Machine-learning estimates for possibly hypothetical materials (not calculations):

We ran ML-r2SCAN on a neutral Cu vacancy in VIrCu<sub>4</sub> (F-43m, no. 216) and found that its change of the net moment by a vacancy is 0.01 μB.
When a neutral O vacancy in Ba<sub>3</sub>Al<sub>2</sub>O<sub>5</sub>F<sub>2</sub> (I4/mmm, no. 139) is calculated with ML-r2SCAN, the change of the net moment by a vacancy is 0.00 μB.
We ran ML-r2SCAN on a neutral Mg vacancy in Ba<sub>3</sub>Mg<sub>4</sub>Mn<sub>3</sub>Zn<sub>4</sub>Ir<sub>9</sub> (Immm, no. 71) and found that its change of the net moment by a vacancy is 0.03 μB.
When a neutral O vacancy in Ba<sub>3</sub>V<sub>2</sub>O<sub>8</sub> (R-3m, no. 166) is calculated with ML-r2SCAN, the change of the net moment by a vacancy is -0.01 μB.